Zr₇₀Ge₃₀ glass | ML-r²SCAN with HSE06's shift (remark: a learned potential made the glass; this method failed a lab check) | estimated Tauc gap: 2.76 eV
Si₀.₆₉La₀.₂₄Ca₀.₀₇O₀.₉₀₅N₀.₆₀₃ glass | ML-r²SCAN with HSE06's shift (remark: a learned potential made the glass; this method failed a lab check) | estimated Tauc gap: 4.72 eV
In₂₄Si₁₈Te₅₈ glass | ML-r²SCAN with HSE06's shift (remark: a learned potential made the glass; this method failed a lab check) | estimated Tauc gap: 1.00 eV
amorphous B53Ta44Al3 oxide | ML-r²SCAN with HSE06's shift (remark: a learned potential made the glass; this method failed a lab check) | estimated Tauc gap: 5.01 eV